formula & space group & theory & result \\
\hline
monoclinic SrCaMnTe₃ & C2/m & ML-HSE & electronic permittivity 6.3 \\
orthorhombic PtSnS & Pca2₁ & ML-HSE & electronic permittivity 16 \\
MgGa2HfN4 & Pc & ML-r²SCAN & electronic permittivity by r2SCAN 5.4 \\
monoclinic ErPO₄ & P2₁/c & ML-HSE & electronic permittivity 3.2 \\
Cd2ZnSe2S & Cmc21 & ML-HSE & electronic permittivity 5.7 \\
orthorhombic ErSBr & Pmmn & ML-r2SCAN and r2SCAN+rVV10 & electronic permittivity 4.4 \\
orthorhombic ScAlP₂S₈ & P222 & ML-r2SCAN and r2SCAN+rVV10 & electronic permittivity 4.1 \\
cubic GaS₇ & P4̄3m & ML-HSE & electronic permittivity 4.2 \\
orthorhombic Ba₂CeGaS₅ & Cmc2₁ & ML-r²SCAN & electronic permittivity by r2SCAN 5.3 \\
monoclinic Zr₃Mn₃Fe₂O₁₄ & P2₁/m & ML-HSE & electronic permittivity 5.6 \\
tetragonal CuMnTaO₆ & P4₂nm & ML-HSE06, on the structure from r2SCAN & electronic permittivity in HSE06 8 \\
tetragonal Y₆Lu₄Mo₂W₃O₃₀ & I4̄ & ML-r2SCAN and HSE06 & electronic permittivity 4.1 \\
trigonal Ba₅Ru₂O₉ & P321 & ML-HSE & electronic permittivity 4.7 \\
triclinic Er₂MnVCl₄O₄ & P1 & ML-HSE & electronic permittivity 3.5 \\
Cd3Te2S & Cc & ML-r²SCAN & electronic permittivity by r2SCAN 7.0 \\
tetragonal CaLa₂Zn₂O₆ & I4/mmm & ML-HSE & electronic permittivity 4.2 \\
cubic TlBa₂RuO₆ & Fm3̄m & ML-r²SCAN & electronic permittivity 7.3 \\
rhombohedral AgUSe₃ & R3̄ & ML-r2SCAN and r2SCAN+rVV10 & electronic permittivity 12 \\
orthorhombic Mg₃TaO₅ & Pmma & ML-r²SCAN & electronic permittivity by r2SCAN 4.2 \\
tetragonal FrCsNaScCl₆ & I4/mmm & ML-r²SCAN & electronic permittivity by r2SCAN 2.8 \\
scheelite-type KIO₄ & - & ML-r²SCAN & electronic permittivity 2.6 \\
monoclinic NbTeN & P2₁/c & ML-HSE06, on the structure from r2SCANh & electronic permittivity in HSE06 14 \\
rhombohedral Sn₂HfWO₆ & R3 & ML-HSE & electronic permittivity 5.7 \\
Na4NiO3 & Cc & ML-HSE06, on the structure from r2SCAN & electronic permittivity in HSE06 2.8 \\
tetragonal Zn₅Ge₄Be₄S₁₇ & I4̄ & ML-r²SCAN & electronic permittivity by r2SCAN 5.7 \\
LaSc3O6 & P63/mmc & ML-HSE & electronic permittivity 4.0 \\
trigonal YCuZnAs₂ & P3m1 & ML-r²SCAN & electronic permittivity 17 \\
orthorhombic C₃₂H₃₂N₆O₂ & Pbcn & ML-HSE & electronic permittivity 2.9 \\
cubic Rb₂PbBr₂Cl₄ & Fm3̄m & ML-r2SCAN and r2SCAN+rVV10 & electronic permittivity 3.4 \\
RbBiCu2F8 & I422 & ML-r2SCAN and HSE06 & electronic permittivity 2.5 \\
orthorhombic LaTb₃I₉Br₃ & Cmcm & ML-r2SCAN and r2SCAN+rVV10 & electronic permittivity 4.3 \\
monoclinic Cs₂Pb₂Se₃ & P2₁/c & ML-r²SCAN & electronic permittivity by r2SCAN 6.2 \\